Estimates, from a fitted model

# ML-estimated formation energy [eV/atom]; ML-estimated characteristic Debye temperature [kelvins]
VAu3 = -0.02 188
Cr1 Sb3 = -0.06 247
Ru4 Si5 = -0.56 511
Na4Pr2Si2Ge2O13 = -2.79 437
Dy6ZrO11 = -3.90 424
Sc2HgSe4 = -1.41 197
Cs2C5N4 = -0.01 122
manganic chloride = -1.28 209